Estimated by a model fitted to DFT

[estimated r2SCAN+rVV10] I4/mcm W5Si3(100) on P63/mmc Co(10-11): work of separation = 3.14 J/m²
[estimated r2SCAN+rVV10] film of cubic HoTl (111) on hexagonal Ta4AlC3 (0001): work of separation = 3.2 J/m²
[estimated r2SCAN+rVV10] film of tetragonal PaAs2 (001) on trigonal Co2AlSi2 (01-11): work of separation = 1.9 J/m²
[estimated r2SCAN+rVV10] Fm-3m NiSi2(110) on P4/mmm TiAl(110): work of separation = 3 J/m²
[estimated r2SCAN+rVV10] F-43m AlAs(110) on I-42d AgInS2(110): work of separation = 1.6 J/m²
[estimated r2SCAN+rVV10] film of orthorhombic W2C (010) on cubic Li2Te (111) (remark: this method failed a lab check: work of separation): work of separation = 1.51 J/m²
[estimated r2SCAN+rVV10] film of hexagonal BN (0001) on tetragonal PrOBr (001): work of separation = 0.26 J/m²
[estimated r2SCAN+rVV10] film of tetragonal Ni2B (101) on tetragonal CuGaS2 (101) (remark: this method failed a lab check: work of separation): work of separation = 1.66 J/m²
[estimated r2SCAN+rVV10] film of hexagonal Sr (0001) on cubic DyH2 (110): work of separation = 0.94 J/m²
[estimated r2SCAN+rVV10] film of hexagonal Ti5Si3 (10-10) on orthorhombic Cr3C (010): work of separation = 5.15 J/m²
[estimated r2SCAN+rVV10] film of cubic Al (110) on orthorhombic NdScO3 (100) (remark: this method failed a lab check: work of separation): work of separation = 1.69 J/m²
[estimated r2SCAN+rVV10] Fm-3m LaTe(100) on Pm-3m Sc3InN(111): work of separation = 1.4 J/m²